Estimates, from a fitted model

Columns: ML-estimated highest optical phonon frequency [cm⁻¹]; ML-estimated Debye characteristic temperature [K]; ML-estimated shear modulus [GPa]; ML-estimated atomic volume Ω [Å³]; ML-estimated melting point [K]
cubic cesium tetrahydroaluminate (No. 225): 1795 188 5.7 19.87 536
ZrLa5Si6: 367 346 49.0 23.8 1912
K2AgCl2I: 203 168 9.0 30.8 730
Sr2CaSe3: 198 276 31.1 28.8 2122
CsWO4: 1000 191 14.8 18.64 999
orthorhombic Ba3FeLaMnO8 (No. 38): 694 362 57 14.71 1828
tetragonal KGe2Pt (No. 123): 291 212 23.0 23.3 1051
Ca2Te4NiI2O10: 728 237 21.4 18.19 1127